Estimates from a network trained on simulations for real and hypothetical materials (not first-principles results).

Q: What does ML-r2SCAN+rVV10 with HSE06 band edges give for orthorhombic Si2CN4(100) deposited on cubic KBr(100)?
A: The valence-band offset (Si2CN4 minus KBr) is 0.26 eV.

Q: What does ML-hybrid DFT (HSE06) give for the (11-1) face of Mo2 Ni3 S11 Te1 [C2/m] (from the bulk band edges)?
A: The valence band maximum below the vacuum level is 5.94 eV.

Task: estimate the ML-DFT (r2SCAN) result for a neutral Al vacancy in GaAl2P3 [Cc] (Al-rich).
Answer: defect formation energy 5.35 eV

Task: estimate the ML-r2SCAN+rVV10 result for the (010) face of Mg2 Pb6 Sr1 [Pmm2].
Answer: E_surf 0.53 J/m^2